Surrogate-model predictions

{"compound": "Pm-3m Ni3Si(110) on F-43m TiNiSn(110)", "method": "ML-estimated r²SCAN+rVV10", "remark": "this method failed a lab check: work of separation", "separation work [J/m^2]": 4.26}
{"compound": "TaIr₃(100) (Pm-3m) grown on Mo₂N(001) (I4₁/amd)", "method": "ML-estimated r²SCAN+rVV10", "separation work [J/m^2]": 4.62}
{"compound": "InGaP₂(100) (P-4m2) [zincblende (110)] grown on InP(110) (F-43m)", "method": "ML-estimated r²SCAN+rVV10", "separation work [J/m^2]": 1.78}
{"compound": "Nb₅N₆(0001) (P6₃/mcm) grown on TiTe₂(0001) (P-3m1)", "method": "ML-estimated r²SCAN+rVV10", "separation work [J/m^2]": 1.79}
{"compound": "Pnma SrRuO3(010) on P-3m1 CaMg2Sb2(0001)", "method": "ML-estimated r²SCAN+rVV10", "remark": "this method failed a lab check: work of separation", "separation work [J/m^2]": 2.54}
{"compound": "TiSe₂(0001) (P-3m1) grown on ErSb(100) (Fm-3m)", "method": "ML-estimated r²SCAN+rVV10", "separation work [J/m^2]": 0.67}
{"compound": "I4/mcm CoSn2(100) on I4/mcm Ta2Ni(101)", "method": "ML-estimated r²SCAN+rVV10", "separation work [J/m^2]": 3.39}
{"compound": "Hf₅Al₃N(10-10) (P6₃/mcm) grown on Cu₂SiSe₃(010) (Cc)", "method": "ML-estimated r²SCAN+rVV10", "remark": "this method failed a lab check: work of separation", "separation work [J/m^2]": 2.12}
{"compound": "YRh₂(110) (Fd-3m) grown on Ag₃AsSe₃(11-20) (R3c)", "method": "ML-estimated r²SCAN+rVV10", "remark": "this method failed a lab check: work of separation", "separation work [J/m^2]": 2.24}
{"compound": "Ti(0001) on HfSi2(101) (C49 structure)", "method": "ML-estimated r²SCAN+rVV10", "remark": "this method has passed no lab check, and failed one on pairs that react", "ideal work of separation (W_sep) [J/m^2]": 4.34}
{"compound": "P63/mmc Be(10-11) on I41/a CaMoO4(101)", "method": "ML-estimated r²SCAN+rVV10", "remark": "this method failed a lab check: work of separation", "separation work [J/m^2]": 0.81}
{"compound": "ZrSi(001) (Cmcm) grown on SrTe(100) (Fm-3m)", "method": "ML-estimated r²SCAN+rVV10", "remark": "this method failed a lab check: work of separation", "separation work [J/m^2]": 1.02}